Surrogate-model predictions

ML-estimated r2SCAN+rVV10 run on orthorhombic Ti3B4(001)/orthorhombic Nb2C(100) finished: work of separation per unit area = 4.13 J m⁻²
ML-estimated r2SCAN+rVV10 run on MAX-phase Ti2GaN(0001)/tetragonal NiSi3P4(102) (remark: this method failed a lab check: work of separation) finished: work of separation per unit area = 3.8 J m⁻²
ML-estimated r2SCAN+rVV10 run on I4/mcm Mo2B(101) on P63/mmc NiSb(10-10) finished: work of separation per unit area = 2.77 J m⁻²
ML-estimated r2SCAN+rVV10 run on Im-3m Mo(110) on P21/m Ir4Si5(001) finished: work of separation per unit area = 4.11 J m⁻²
ML-estimated r2SCAN+rVV10 run on hexagonal Cr2AlC(0001)/tetragonal Nb5Se4(110) finished: work of separation per unit area = 2.62 J m⁻²
ML-estimated r2SCAN+rVV10 run on B2 HoHg(110)/cubic pyrochlore Ca2Ta2O7(110) (remark: this method failed a lab check: work of separation) finished: work of separation per unit area = 1.52 J m⁻²
ML-estimated r2SCAN+rVV10 run on TiO2(101) [I41/amd]/yellow TlI(010) finished: work of separation per unit area = 0.33 J m⁻²
ML-estimated r2SCAN+rVV10 run on tetragonal CuAu(110)/cubic CsF(100) (remark: this method failed a lab check: work of separation) finished: work of separation per unit area = 0.32 J m⁻²
ML-estimated r2SCAN+rVV10 run on face-centered cubic Al(111)/rhombohedral Ni3C(01-12) finished: work of separation per unit area = 4.38 J m⁻²
ML-estimated r2SCAN+rVV10 run on orthorhombic Sb2S3(101)/monoclinic InTaO4(110) finished: work of separation per unit area = 0.41 J m⁻²
ML-estimated r2SCAN+rVV10 run on tetragonal RbN3(112)/chalcopyrite CuAlTe2(110) finished: work of separation per unit area = 0.39 J m⁻²
ML-estimated r2SCAN+rVV10 run on Pb(111) on a LiYF4(101) substrate (remark: this method failed a lab check: a work of adhesion's change between two substrates) finished: interface separation energy = 0.29 J m⁻²
ML-estimated r2SCAN+rVV10 run on hexagonal Cr2AlC(0001)/rhombohedral PdCoO2(01-15) finished: work of separation per unit area = 3.85 J m⁻²
ML-estimated r2SCAN+rVV10 run on cubic V3Sb(110)/ε-Cu15Si4(110) finished: work of separation per unit area = 4.63 J m⁻²
ML-estimated r2SCAN+rVV10 run on delafossite PtCoO2(01-12)/orthorhombic FeSe2(010) (remark: this method failed a lab check: work of separation) finished: work of separation per unit area = 0.94 J m⁻²
ML-estimated r2SCAN+rVV10 run on cubic CoSi(100)/orthorhombic Ca2Sn(100) (remark: this method failed a lab check: work of separation) finished: work of separation per unit area = 1.71 J m⁻²
ML-estimated r2SCAN+rVV10 run on Ce(111) on CaMoO4(112) (scheelite structure) (remark: this method failed a lab check: a work of adhesion's change between two substrates) finished: interface separation energy = 2.05 J m⁻²
ML-estimated r2SCAN+rVV10 run on I4/mmm PbF4(001) on Fd-3m C(110) finished: work of separation per unit area = 2.08 J m⁻²
ML-estimated r2SCAN+rVV10 run on 3C-Ag(111)/AlB2-type ThNi2(10-10) finished: work of separation per unit area = 2.48 J m⁻²
ML-estimated r2SCAN+rVV10 run on hexagonal Ta2GaC(0001)/cubic HfW2(100) finished: work of separation per unit area = 5.09 J m⁻²
ML-estimated r2SCAN+rVV10 run on Y(0001) on a KCl(001) substrate (remark: this method failed a lab check: a work of adhesion's change between two substrates) finished: interface separation energy = 0.45 J m⁻²
ML-estimated r2SCAN+rVV10 run on Cmcm ScGe(111) on Pmmn Cu3Ge(001) finished: work of separation per unit area = 2.06 J m⁻²
ML-estimated r2SCAN+rVV10 run on I-42d AgGaSe2(101) on P213 FeSi(110) finished: work of separation per unit area = 1.61 J m⁻²
ML-estimated r2SCAN+rVV10 run on pyrochlore Bi2Ru2O7(100)/SiO2(110) [I-42d] (remark: this method failed a lab check: work of separation) finished: work of separation per unit area = 2.47 J m⁻²